Rough figures, taken from calculations and perturbed at random

crystal	symmetry	system	functional	remark	result
Si	-	diffusing Br interstitials in charge state +1, diamond-cubic	approximate r2SCAN	The program warned of excitonic_instability at the lowest form or on the highest hop, so an electronic state may not be the lowest; At the highest saddle the closed shell isn't the lowest electronic state; If the spin changes on the way, to 2 unpaired electrons, the barrier in r2SCAN in the smaller cell could be as low as 1.60 eV	migration barrier (in all three dimensions) 1.95 eV
Au	-	He(i), fcc	approximate r2SCAN	The final single points moved r2SCAN's barrier by -0.08 eV, so it depends on the k-points, or on which electronic state a run finds	migration barrier (in all three dimensions) 0.13 eV
anatase TiO2	-	Ag_int(+2), unpaired electrons: 1	approximate r2SCAN	-	energy barrier for diffusion (excluding formation) (in all three dimensions) 0.84 eV
YOF	R-3m	vacancy-assisted Sc on Y sites (with V_Y) [-3], rhombohedral	approximate HSE06	-	migration barrier (within the (0 0 1) plane) 3.04 eV
C	Fd-3m	Cr migration by the interstitial mechanism, diamond-cubic, charge 0	approximate HSE06	At the highest saddle the closed shell isn't the lowest electronic state	energy barrier for diffusion (excluding formation) (in all three dimensions) 2.82 eV
zinc-blende BAs	-	diffusing Be interstitials with charge +2	approximate r2SCAN	-	energy barrier for diffusion (excluding formation) (in all three dimensions) 1.36 eV
AlN	-	Ga_Al–V_Al complex with charge -3, wurtzite	approximate r2SCAN	-	migration energy (within the (0 0 1) plane) 2.24 eV
GaAs	-	P_int [+1], zinc-blende	approximate r2SCAN	-	migration barrier (in all three dimensions) 0.39 eV
GeO2	P3121	migration of interstitial Ga, α-quartz, charge +1	approximate r2SCAN	The lowest form's or the saddle's largest moves, in the smaller cell and then in HSE06, add up to over 0.8 Å, so HSE06's value is less sure	hopping barrier for long-range diffusion (along [0 0 1]) 1.11 eV
Ge	-	O interstitial, q = 0, diamond-cubic	approximate HSE06	At the highest saddle the closed shell isn't the lowest electronic state	rate-limiting migration barrier (in all three dimensions) 2.34 eV
bulk hexagonal BN	-	interstitial Mg atoms with charge +2	approximate r2SCAN	-	long-range migration barrier (within the (0 0 1) plane) 1.25 eV
La2O3	P-3m1	vacancy-mediated Cl_O (V_O partner) [+1], hexagonal	approximate r2SCAN	If the spin changes on the way, to 2 unpaired electrons, the barrier in r2SCAN could be as low as 2.40 eV; If the spin changes on the way, to 2 unpaired electrons, the barrier in HSE06 could be as low as 2.57 eV	rate-limiting migration barrier (within the (0 0 1) plane) 2.57 eV